Surrogate-model predictions

TiB2(10-12) [P6/mmm]/Pt2Ge(10-10) [P-62m] by ML-r2SCAN+rVV10 -> work of separation 4.13 J m-2
Fd-3m LaRh2(110) on P-3m1 Ta2C(01-11) by ML-r2SCAN+rVV10 -> work of separation 3.8 J m-2
Ru(10-10) [P63/mmc]/NbBO4(110) [I41/amd] by ML-r2SCAN+rVV10 (remark: this method failed a lab check: work of separation) -> work of separation 2.03 J m-2
P63/mmc Hf2S(10-12) on P-3m1 HfSe2(0001) by ML-r2SCAN+rVV10 (remark: this method failed a lab check: work of separation) -> work of separation 1.65 J m-2
Ta(100) [Im-3m]/YSi2(001) [I41/amd] by ML-r2SCAN+rVV10 -> work of separation 4.32 J m-2
P-4m2 HgCdTe2(100) [zincblende (110)] on P42/mnm ZnF2(110) by ML-r2SCAN+rVV10 -> work of separation 0.62 J m-2
P63/mmc Tm(10-10) on Pm-3m LaMg(110) by ML-r2SCAN+rVV10 -> work of separation 1.83 J m-2
WC(10-10) [P-6m2]/YPt3(100) [Pm-3m] by ML-r2SCAN+rVV10 -> work of separation 4.7 J m-2
Au(001)/BaF2(110) by ML-r2SCAN+rVV10 (remark: this method failed a lab check: a work of adhesion's change between two substrates) -> work of separation 0.41 J m-2
Pd(100) [Fm-3m]/NaInS2(10-11) [R-3m] by ML-r2SCAN+rVV10 (remark: this method failed a lab check: work of separation) -> work of separation 1.67 J m-2
V5Si3(100) [I4/mcm]/Rb2ZnCl4(011) [Pnma] by ML-r2SCAN+rVV10 (remark: this method failed a lab check: work of separation) -> work of separation 0.91 J m-2
YGe3(010) [Cmcm]/HfZrO4(001) [P21] [ferroelectric hafnia (100)] by ML-r2SCAN+rVV10 (remark: this method failed a lab check: work of separation) -> work of separation 1.61 J m-2
ThP(100) [Fm-3m]/ZnSb2O6(100) [P42/mnm] by ML-r2SCAN+rVV10 (remark: this method failed a lab check: work of separation) -> work of separation 3.1 J m-2
TiO2(100) [P42/mnm]/CsN3(112) [I4/mcm] by ML-r2SCAN+rVV10 -> work of separation 0.58 J m-2
P63/mmc Zr(0001) on P21/c XeF4(10-2) by ML-r2SCAN+rVV10 (remark: this method failed a lab check: work of separation) -> work of separation 9.62 J m-2
YSi2(11-20) [P6/mmm]/Bi2O2S(021) [Pnnm] by ML-r2SCAN+rVV10 (remark: this method failed a lab check: work of separation) -> work of separation 1.02 J m-2
Fm-3m Cu(100) on Pm-3m AuZn(111) by ML-r2SCAN+rVV10 -> work of separation 2.75 J m-2
Rh(111) [Fm-3m]/SrTiO3(100) [Pm-3m] by ML-r2SCAN+rVV10 (remark: this method failed a lab check: work of separation) -> work of separation 1.72 J m-2
P-6m2 MoC(10-10) on P63/mcm Zr5Ge3(10-10) by ML-r2SCAN+rVV10 -> work of separation 5.35 J m-2
NbIr(110) [P4/mmm]/RuO2(110) [P42/mnm] by ML-r2SCAN+rVV10 -> work of separation 4.08 J m-2
Pn-3m SiC2N4(110) on Cmcm Sr2Ta2O7(010) by ML-r2SCAN+rVV10 -> work of separation 0.33 J m-2
YbHg(110) [Pm-3m]/LuRh2(111) [Fd-3m] by ML-r2SCAN+rVV10 -> work of separation 3.02 J m-2
Ag2F(10-10) [P-3m1]/Co2AlSi2(01-11) [P-3m1] by ML-r2SCAN+rVV10 -> work of separation 2.26 J m-2
IrGe(011) [Pnma]/Ba2ZnBi2(011) [Ibam] by ML-r2SCAN+rVV10 (remark: this method failed a lab check: work of separation) -> work of separation 1.6 J m-2
TiH2(101) [I4/mmm]/BeTe(110) [F-43m] by ML-r2SCAN+rVV10 (remark: this method failed a lab check: work of separation) -> work of separation 0.54 J m-2
CaZrO3(001) [Pnma]/BaTiO3(100) [P4mm] by ML-r2SCAN+rVV10 -> work of separation 1.6 J m-2
Al3Sc(111) on Li2O(111) (antifluorite structure) by ML-r2SCAN+rVV10 (remark: this method failed a lab check: a work of adhesion's change between two substrates) -> work of separation 0.57 J m-2
Ta(100) [Im-3m]/Cr(100) [Im-3m] by ML-r2SCAN+rVV10 -> work of separation 3.44 J m-2
Sc(0001)/S-terminated Ti2SC(0001) by ML-r2SCAN+rVV10 (remark: this method has passed no lab check, and failed one on pairs that react) -> work of separation 3.79 J m-2
Cu2CdSiTe4(110) [I-42m]/AlInAs2(100) [P-4m2] [zincblende (110)] by ML-r2SCAN+rVV10 -> work of separation 0.8 J m-2
KLuS2(10-14) [R-3m]/Rb2S(110) [Fm-3m] by ML-r2SCAN+rVV10 -> work of separation 0.4 J m-2
Ag(111)/Sr-terminated SrZrO3(010) by ML-r2SCAN+rVV10 (remark: this method failed a lab check: a work of adhesion's change between two substrates) -> work of separation 0.75 J m-2